Estimates, from a fitted model

Columns: ML-estimated Debye temperature [K]; ML-estimated bulk modulus [GPa]; ML-estimated formation energy [eV per atom]; ML-estimated volume per atom V₀ [Å³ per atom]
CuLaAs2 (No. 129) | 280 90 -0.93 20.7
Co0.24Pt1.76 | 260 270 -0.04 14.60
Ni5Fe12Er3Ge6B8 | 470 180 -0.41 11.57
Sn3Ir | 250 110 -0.30 21.8
ErRe2SiC | 320 200 -0.50 15.08
BaY2Ge | 210 40 -0.59 31.9
CoFeCa2S5 | 310 56 -1.31 20.0
Mg3In1.99Te0.01 | 230 42 -0.14 23.3
Cr2GeP2 | 460 110 -0.38 14.29
Ni2LaGeAs | 330 110 -0.82 17.08
Ag2PdMg | 270 100 -0.32 16.38
Bi2FeLa6 | 160 44 -0.57 32.1
SnMgAs2 (No. 122) | 270 55 -0.37 27.1
W2In2H2SO11 | 270 47 -1.77 13.29
Ti2AlN0.22C0.78 | 700 150 -0.82 13.65
Sc2CaTe | 280 54 -0.88 26.2
Fe0.9Mn0.1Pd | 330 170 -0.15 13.78
Mg2SmGe2 | 330 61 -0.60 21.7
SbAsRuO | 250 80 -0.74 18.35
Pb4La3Si13 | 290 77 -0.25 22.3
BiCl0.75F0.25O | 210 61 -1.49 17.62
HgDy3I2Cl9 | 140 21 -2.03 30.6
NiCeSb | 250 77 -0.93 22.8
Cu3Lu2Si5 | 410 120 -0.49 15.79